ML-r2SCAN+rVV10 gives amorphous 61TeO₂-39GeO₂ (mol%) (remark: a learned potential made the glass) a ΔEf of -1.32 eV/atom.